A fitted model's guesses for real and hypothetical materials:

ML-DFT (r2SCAN) predicts that a (0001)-oriented CuHf3N4 surface in P-3m1, no. 164 has a vacuum work function of 4.10 eV.
ML-DFT (r2SCAN) gives a (100)-oriented CuAg5 surface in C2/m, no. 12 a vacuum work function of 4.32 eV.
ML-DFT (r2SCAN) gives the (110) surface of Ir3B in Pnma a vacuum work function of 5.41 eV.
ML-DFT (r2SCAN) gives a (110)-oriented CaTi3N surface in Pm-3m, no. 221 a vacuum work function of 3.11 eV.
ML-DFT (r2SCAN) predicts that the (001) surface of Ni3CdO6 in Cm has a vacuum work function of 4.76 eV.
ML-DFT (r2SCAN) gives a (331)-oriented Fe2HfIr surface in Fm-3m, no. 225 a vacuum work function of 4.04 eV.
ML-DFT (r2SCAN) predicts that the (001) surface of Rh2Be in I4/mmm has a vacuum work function of 4.76 eV.
ML-DFT (r2SCAN) gives a (102)-oriented Ir4Zn5 surface in P42/mnm, no. 136 a vacuum work function of 4.72 eV.
ML-DFT (r2SCAN) predicts that a (211)-oriented Cu2PdSiSe4 surface in I-42m, no. 121 has a vacuum work function of 5.47 eV.
ML-DFT (r2SCAN) gives a (100)-oriented Ti2PdAuGe2 surface in P-4m2, no. 115 a vacuum work function of 4.38 eV.
ML-DFT (r2SCAN) gives a (01-12)-oriented TbBa6Te8 surface in R-3, no. 148 a vacuum work function of 4.35 eV.
ML-DFT (r2SCAN) predicts that a (101)-oriented NdFe2Si2 surface in I4/mmm, no. 139 has a vacuum work function of 3.60 eV.